* Ga2SbP [I-42d]: ML-r²SCAN direction-averaged phonon thermal conductivity of the isotopically pure crystal at 300 K from the Boltzmann transport equation with r2SCAN 28.5 W/m-K
* Cs<sub>8</sub>Pb<sub>7</sub>BaO<sub>12</sub> [R3, rhombohedral]: ML-HSE predicted band gap E<sub>g</sub> 2.80 eV